Rough figures, taken from calculations and perturbed at random.

When As for Si in plane 2 (site 2, with 2 Ge and 2 Si as neighbours) at a contact of amorphous Ti0.50(Si,Ge)0.50 on Si0.5Ge0.5, sample 3 is treated with approximate r2SCAN (VASP, relaxed), the E$_{seg}$ relative to the bulk is -0.74 eV.
For the 2D migration barrier in the (0 0 1) plane of diffusion of the Cl$_{O}$-V$_{O}$ complex in tetragonal SnO (triply positive) (remark: The lowest form's or the saddle's largest moves, in the smaller cell and then in HSE06, add up to over 0.8 Å, so HSE06's value is less sure), approximate DFT-HSE06 yields 0.93 eV.
With the approximate HSE06+SOC functional, the VBO (AlP − Al$_{0.75}$Ga$_{0.25}$P) for AlP/AlGaP (Al fraction 0.75), (001) orientation, at the in-plane lattice constant of Al$_{0.75}$Ga$_{0.25}$P works out to about 0.0 eV.
For a Zn monovacancy next to a Zn monovacancy (V$_{Zn}$–V$_{Zn}$) in wurtzite ZnO, we find the approximate DFT-r2SCAN metastable (2−/3−) charge transition level above the VBM to be 1.07 eV.
In the approximate r2SCAN+rVV10 with HSE06 band edges description of a Pnma Cr$_3$C$_2$ (001)/F$\bar{4}$3m AlSb (100) Schottky contact (remark: this method failed a lab check: a barrier's change between two metals on one substrate), the hole Schottky barrier is 0.70 eV.
The binding energy E$_b$ for F$_{C}^{•}$ + V$_{Si}$′ → (F$_{C}$–V$_{Si}$)$^{×}$ (positive if bound) that approximate DFT-HSE06 assigns to substitutional F on the C site next to a Si monovacancy (F$_{C}$–V$_{Si}$) in 4H-SiC (remark: v_Si can rearrange into a lower defect) is about 3.6 eV.
We consider substitutional Zn on the Al site next to substitutional Zr on the Al site (Zn$_{Al}$–Zr$_{Al}$) in corundum (Al$_2$O$_3$) (remark: Zn_Al–Zr_Al(-3) has rearranged away from the named sites; some electrons of Zn_Al–Zr_Al(-3) may be the host's own), for which the approximate DFT-HSE06 (1−/3−) charge transition level below the CBM is 0.1 eV.
If approximate DFT-r2SCAN is used for Al_Ga at the InAs/GaSb(001) interface (1.33×10¹⁴ per cm²), the resulting ΔE$_{seg}$ (GaSb bulk → interface) is -0.10 eV.
In this work, the ΔE$_{seg}$ (In$_{0.5}$Ga$_{0.5}$As bulk → interface) for O_As at the In$_{0.5}$Al$_{0.5}$As/In$_{0.5}$Ga$_{0.5}$As(001) interface (1.44×10¹⁴ per cm²) at the approximate DFT-HSE06 level is about -1.02 eV.
In the approximate DFT-r2SCAN description of substitutional B on the Al site next to a N monovacancy (B$_{Al}$–V$_{N}$) in wurtzite AlN (P6$_3$mc) (remark: B_Al–v_N can rearrange into a lower defect), the (0/1−) charge transition level above the VBM is 4.3 eV.
Approximate DFT-HSE06 | Cl on O's site next to interstitial H in β-Ga2O3 (C2/m) | (2+/0) charge transition level above the VBM | 4.48 eV
Checked the approximate DFT-HSE06 (1+/0) charge transition level below the CBM for substitutional W on the Hf site next to a Zr monovacancy (W$_{Hf}$–V$_{Zr}$) in ordered Hf$_{0.5}$Zr$_{0.5}$O$_2$ (Pc, an ordered alloy) (remark: the host may rearrange around W_Hf–v_Zr(+1); a level of W_Hf–v_Zr may be missing) and got about 3.6 eV.
If approximate DFT-HSE06 is used for diffusion of the Li$_{Cd}$-V$_{Cd}$ complex in zinc-blende CdTe (triply negative) (remark: The guest and the vacancy have formal charges of one sign, so they may repel, and be kept together only by the definition), the resulting energy of the highest saddle point for an impurity jump is about 0.58 eV.
System: Sc on Ce's site next to a vacancy of O in ceria (CeO2) (Fm-3m) (remark: a lower state of Sc_Ce–v_O(0) may be missing; a lower state of v_O(+1) may be missing); functional: approximate DFT-HSE06; binding energy E$_b$ for Sc$_{Ce}$′ + V$_{O}^{•}$ → (Sc$_{Ce}$–V$_{O}$)$^{×}$ (positive if bound): about 0.55 eV.
Here the upper bound on the 3D migration barrier for Si migration by the interstitial mechanism in YOF (R-3m, rhombohedral, charge 0) (remark: In r2SCAN a form with the displaced host atom further from the guest, or the host further rearranged, lies up to 0.4 eV below the lowest compact form; In r2SCAN the search met a form with two or more host atoms on other elements' sites, 1.7 eV under the path's top) is given by approximate DFT-r2SCAN as about 1.75 eV.
